Values estimated by a neural network for real and hypothetical materials (not first-principles results):

Compound & Symmetry & Functional & Figure of merit ρ0λ [×10⁻¹⁶ Ω m²] \\
\hline
cerium monoarsenide & P2 & ML-DFT-r2SCAN & 93 \\